Surrogate-model predictions

Calculations on the (Cu_i + Cu_i) complex in baddeleyite-type HfO2 with ML-HSE06 hybrid DFT (remark: shallow levels aren't counted) yield a charge-state transition level (0/2-) referenced to the VBM of 5.13 eV.